Surrogate-model predictions

ML-estimated r2SCAN+rVV10 gives a barium(110) coating on B-terminated magnesium diboride (0001) (remark: this method has passed no lab check, and failed one on pairs that react) a work of separation of 2.95 J/m².
ML-estimated r2SCAN+rVV10 predicts that nickel monoaluminide (110) [Pm-3m] deposited on Zr<sub>5</sub>Si<sub>3</sub>(10-11) [P6<sub>3</sub>/mcm] has a work of separation of 2.92 J/m².